Q: What does ML-r2SCAN give for Hf3Si2 on AlGaN2(0001)?
A: The interfacial energy is 0.1 J/m².